Estimates from a network trained on simulations for known or invented materials:

Q: What does ML-r2SCAN+rVV10 give for a film of CaO2H2(0001) on RbH(100), coincidence cell 2 (remark: this method failed a lab check)?
A: The W_sep is 0.43 J/m2.

Q: What does ML-r2SCAN+rVV10 give for a film of BaGeO3(001) on PbTe(110), coincidence cell 3 (remark: this method failed a lab check)?
A: The W_sep is 0.43 J/m2.